Surrogate-model predictions

compound  space group  system  method  remark  result
4H-SiC  -  carbon-site silver complexed with a carbon interstitial  ML-HSE06  shallow levels aren't counted  ε(3+/2+) − Ev 0.14 eV
monoclinic HfO2  P21/c  Na on Hf's site next to Ta on Hf's site  ML-HSE06  shallow levels aren't counted  ε(2−/3−) − Ev 5.26 eV
ZnO  -  zinc-site lithium complexed with zinc-site strontium  surrogate HSE06  shallow levels aren't counted  acceptor ionization energy (0/−) 0.36 eV
alpha-Al₂O₃  R3̄c, No. 167  aluminum vacancy complexed with an oxygen interstitial  ML-HSE06  shallow levels aren't counted  ε(3−/5−) − Ev 5.18 eV
GaN  -  nitrogen-site silicon complexed with a vanadium interstitial  ML-HSE06  shallow levels aren't counted  ε(+/0) − Ev 2.64 eV
ZnGaInO₄  P2/m, No. 10  indium-site lithium complexed with oxygen-site sulfur, an ordered alloy  ML-predicted HSE06  shallow levels aren't counted  ε(2+/0) − Ev 1.58 eV
bixbyite In₂O₃  -  indium-site rhenium complexed with an oxygen interstitial  ML-predicted HSE06  shallow levels aren't counted  ε(4+/2+) − Ev 1 eV
CdTe  -  cadmium-site niobium complexed with cadmium-site zirconium  estimated HSE06  shallow levels aren't counted  ε(2+/+) − Ev 1.4 eV
AlN  -  nitrogen-site carbon complexed with a lithium interstitial  ML-predicted HSE06  shallow levels aren't counted  ε(2+/+) − Ev 0.06 eV
InP  -  phosphorus-site silicon complexed with indium-site zinc  estimated HSE06  shallow levels aren't counted  ε(−/2−) − Ev 0.52 eV
alpha-quartz GeO2  P3121  S on O's site next to S on O's site  ML-predicted HSE06  shallow levels aren't counted  ε(+/0) − Ev 2.26 eV
ZnTe  F-43m  Al on Zn's site next to Si on Zn's site  ML-HSE06  shallow levels aren't counted  ε(3+/+) − Ev 0.9 eV
HfZrO4  Pc  Fe on Hf's site next to a vacancy of O, an ordered alloy  ML-predicted HSE06  shallow levels aren't counted  ε(0/2−) − Ev 4.24 eV
zinc-blende SiGe  F-43m  B on Si's site next to Mn on Si's site, an ordered alloy  ML-HSE06  shallow levels aren't counted  acceptor ionization energy (0/−) 0.34 eV